Output of a DFT surrogate for materials that may not exist (not first-principles results)

PtLi3 in Fm-3m, cubic by ML-DFT (r2SCAN) => ε″(633 nm) 15.0
Cu6Sr2Ge2Si3 in I4/mmm, tetragonal by ML-DFT (r2SCAN) => ε″(633 nm) 9.4
TbNiGe2 in Immm by ML-DFT (r2SCAN) => ε″(633 nm) 19.2
Ba2Pt2In3 in C2/m by ML-DFT (r2SCAN) => ε″(633 nm) 15.5
Pd4TaCu in C2/m, monoclinic by ML-DFT (r2SCAN) => ε″(633 nm) 24.9
Co3Sr in R-3m, rhombohedral by ML-DFT (r2SCAN) => ε″(633 nm) 15.2
GaPtY in Pnma, orthorhombic by ML-DFT (r2SCAN) => ε″(633 nm) 12.1
PdIr3Ga3AlSr4 in P-6m2, hexagonal by ML-DFT (r2SCAN) => ε″(633 nm) 14.1
AlZrHf2N in Cmcm, orthorhombic by ML-DFT (r2SCAN) => ε″(633 nm) 17.1
YSc2Al in P4/mmm by ML-DFT (r2SCAN) => ε″(633 nm) 16.9
AlAg3Au4 in I4/mmm, tetragonal by ML-DFT (r2SCAN) => ε″(633 nm) 7.2
In3ZnSr in I4mm, tetragonal by ML-DFT (r2SCAN) => ε″(633 nm) 28.2
Sr2Zn3In5 in P-4m2 by ML-DFT (r2SCAN) => ε″(633 nm) 25.6
NiInY in Pnma, orthorhombic by ML-DFT (r2SCAN) => ε″(633 nm) 17.8
SnGa2Pt4 in R-3m, rhombohedral by ML-DFT (r2SCAN) => ε″(633 nm) 16.3
CuMoFe2 in P1, triclinic by ML-DFT (r2SCAN) => ε″(633 nm) 31.1
CaPd7Ga2 in I-43m by ML-DFT (r2SCAN) => ε″(633 nm) 20.3
Sn3PtCa in I4mm, tetragonal by ML-DFT (r2SCAN) => ε″(633 nm) 25.3
Ti3Ho in Pm-3m by ML-DFT (r2SCAN) => ε″(633 nm) 19.8
Sn2Mg12LiAs8 in P63mc, hexagonal by ML-DFT (r2SCAN) => ε″(633 nm) 4.8
InGa2Pt4Ca in R-3m, rhombohedral by ML-DFT (r2SCAN) => ε″(633 nm) 15.2
AuNiMn2 in I4/mmm, tetragonal by ML-DFT (r2SCAN) => ε″(633 nm) 24.6
ScCaPt5Si2 in P4/mmm by ML-DFT (r2SCAN) => ε″(633 nm) 29.9
AuCu3LaB in P6/mmm, hexagonal by ML-DFT (r2SCAN) => ε″(633 nm) 13.4
Fe3CdSr4O12 in Im-3m, cubic by ML-r²SCAN+U => ε″(633 nm) 4.2
V6RhSe in Pm-3 by ML-DFT (r2SCAN) => ε″(633 nm) 37.5
MgTi2NiTe2Au7 in Cmmm, orthorhombic by ML-r²SCAN+rVV10 => ε″(633 nm) 20.8
FeCo2Ga3 in P-3m1 by ML-DFT (r2SCAN) => ε″(633 nm) 18.9
Sc5Mg2Ni2Nb in P4/mbm by ML-DFT (r2SCAN) => ε″(633 nm) 17.9
Sn6Al4Zr9PrAs12 in P42mc, tetragonal by ML-DFT (r2SCAN) => ε″(633 nm) 20.1
Co4Tc3Ge in I4/mmm, tetragonal by ML-DFT (r2SCAN) => ε″(633 nm) 36.8
Y8GaSi8Sn3Ir20 in P-43m, cubic by ML-DFT (r2SCAN) => ε″(633 nm) 19.8